Surrogate-model predictions

| formula | method | remark | reversible work per unit area to separate the interface into two free surfaces [J/m²] |
|---|---|---|---|
| Ir(001) bonded to LiCl(110) | ML-estimated r2SCAN+rVV10 | this method failed a lab check: a work of adhesion's change between two substrates | 0.71 |
| Rh(111) bonded to Ta-terminated TaB2(0001) | ML-estimated r2SCAN+rVV10 | this method has passed no lab check, and failed one on pairs that react | 6.21 |